Estimates, from a fitted model

Ta₀.₃₃Al₀.₄₂₃Fe₀.₂₂Si₀.₀₂₇ — ML-estimated Young modulus: 223 GPa